Estimates for ideal, clean interfaces

surrogate r2SCAN+rVV10 predicts that Im-3m Ta(100) on I4/m Nb4N5(001) has a work of separation per unit area of 3.71 J m-2.
surrogate r2SCAN+rVV10 predicts that the tetragonal Zr5Te4 (100)/B3 AlSb (110) interface (remark: this method failed a lab check: work of separation) has a work of separation per unit area of 0.44 J m-2.
surrogate r2SCAN+rVV10 predicts that the face-centered cubic Pd (100)/β-Ta2N (0001) interface has a work of separation per unit area of 5.98 J m-2.
surrogate r2SCAN+rVV10 gives Ir(001) on Si-ended Ti3SiC2(0001) (312 MAX structure) (remark: this method has passed no lab check, and failed one on pairs that react) an interface separation energy of 6.05 J m-2.
surrogate r2SCAN+rVV10 gives the face-centered cubic Pt (100)/tetragonal Mo2B (101) interface a work of separation per unit area of 5.66 J m-2.
surrogate r2SCAN+rVV10 predicts that the rutile-type IrO2 (110)/cubic TiN (100) interface has a work of separation per unit area of 2.72 J m-2.
surrogate r2SCAN+rVV10 gives R-3m CsICl2(01-12) on P63mc ZnO(10-10) a work of separation per unit area of 0.48 J m-2.